Surrogate-model predictions

At the ML-estimated r²SCAN+rVV10 level, Cu(111) on top of Li2S(110) (remark: this method failed a lab check: work of separation) shows a W_sep of 1 J/m2.

According to ML-estimated r²SCAN+rVV10, CrB(021) on top of Sb(01-15) has a W_sep of 2.7 J/m2.

At the ML-estimated r²SCAN+rVV10 level, Im-3m Li(110) on I4/mmm Pt2Si(112) shows a W_sep of 2.8 J/m2.

According to ML-estimated r²SCAN+rVV10, Nb5Se4(100) on top of YB6(110) has a W_sep of 1.1 J/m2.

At the ML-estimated r²SCAN+rVV10 level, Sb(0001) on WO2(100) (tugarinovite structure) (remark: this method has passed no lab check, and failed one on pairs that react) shows a W_sep of 0.7 J/m2.

According to ML-estimated r²SCAN+rVV10, CoB(210) on top of Nb4O5(100) has a W_sep of 3.6 J/m2.

According to ML-estimated r²SCAN+rVV10, Zn(0001) on LiTaO3(11−20) (lithium niobate structure) (remark: this method failed a lab check: a work of adhesion's change between two substrates) has a W_sep of 0.6 J/m2.

According to ML-estimated r²SCAN+rVV10, Pa-3 PdAs2(111) on Fm-3m Ir(111) has a W_sep of 3.4 J/m2.

At the ML-estimated r²SCAN+rVV10 level, Ce(001) on PdSi(011) (MnP structure) (remark: this method has passed no lab check, and failed one on pairs that react) shows a W_sep of 3.1 J/m2.

According to ML-estimated r²SCAN+rVV10, P213 RhSi(110) on Pm-3m Ca3BiN(110) (remark: this method failed a lab check: work of separation) has a W_sep of 2 J/m2.

At the ML-estimated r²SCAN+rVV10 level, hexagonal La(0001) on top of CuGaS2(110) (remark: this method failed a lab check: work of separation) shows a W_sep of 2 J/m2.

According to ML-estimated r²SCAN+rVV10, Hf5Al3N(10-10) on top of ScPd3(100) has a W_sep of 4.4 J/m2.

At the ML-estimated r²SCAN+rVV10 level, Ba2Nb5O9(001) on top of V2AlC(0001) shows a W_sep of 2.3 J/m2.

At the ML-estimated r²SCAN+rVV10 level, Fm-3m MgS(100) on Fdd2 Au2O3(010) shows a W_sep of 2.1 J/m2.

According to ML-estimated r²SCAN+rVV10, Co2Al9(001) on top of MgO(100) (remark: this method failed a lab check: work of separation) has a W_sep of 1.3 J/m2.

According to ML-estimated r²SCAN+rVV10, P63/mmc V2AlC(0001) on P63/mmc AlTi4N3(0001) has a W_sep of 5.6 J/m2.

According to ML-estimated r²SCAN+rVV10, AlP(110) on top of BiOI(001) has a W_sep of 0.2 J/m2.

According to ML-estimated r²SCAN+rVV10, Im-3m Ta(100) on I-4 BAsO4(100) (remark: this method failed a lab check: work of separation) has a W_sep of 3.5 J/m2.

According to ML-estimated r²SCAN+rVV10, hexagonal Co(10-10) on top of CdGeAs2(101) (remark: this method failed a lab check: work of separation) has a W_sep of 1.9 J/m2.

According to ML-estimated r²SCAN+rVV10, MoP(10-10) on top of Be2C(111) (remark: this method failed a lab check: work of separation) has a W_sep of 1 J/m2.

At the ML-estimated r²SCAN+rVV10 level, TiTc(111) on top of NbSb2(10-1) shows a W_sep of 3.5 J/m2.

At the ML-estimated r²SCAN+rVV10 level, Ti2AlC(0001) on top of PtS(100) (remark: this method failed a lab check: work of separation) shows a W_sep of 3.8 J/m2.

At the ML-estimated r²SCAN+rVV10 level, NiAl(110) on NbC(110) (rock salt structure) (remark: this method has passed no lab check, and failed one on pairs that react) shows a W_sep of 3.3 J/m2.

At the ML-estimated r²SCAN+rVV10 level, Sb(0001) on top of Sr2PdO3(101) (remark: this method failed a lab check: work of separation) shows a W_sep of 0.6 J/m2.

At the ML-estimated r²SCAN+rVV10 level, Fe(111) on top of LiTl(111) shows a W_sep of 2.2 J/m2.

At the ML-estimated r²SCAN+rVV10 level, Mg(0001) on ZnF2(100) (rutile structure) (remark: this method has passed no lab check, and failed one on pairs that react) shows a W_sep of 1.3 J/m2.

According to ML-estimated r²SCAN+rVV10, LaOS(201) on top of hexagonal MoTe2(0001) has a W_sep of 0.3 J/m2.

According to ML-estimated r²SCAN+rVV10, TlBiS2(10-14) on top of PbS(100) has a W_sep of 0.9 J/m2.

At the ML-estimated r²SCAN+rVV10 level, Ni2Ge(001) on top of Ba4As2O(001) (remark: this method failed a lab check: work of separation) shows a W_sep of 1.7 J/m2.

According to ML-estimated r²SCAN+rVV10, I4/mcm Fe2B(101) on Pm-3m CoGa(111) has a W_sep of 4 J/m2.

According to ML-estimated r²SCAN+rVV10, FeRh(100) on top of AcH2(110) has a W_sep of 1.9 J/m2.

At the ML-estimated r²SCAN+rVV10 level, MgV2O6(001) on top of GaAs(110) shows a W_sep of 0.5 J/m2.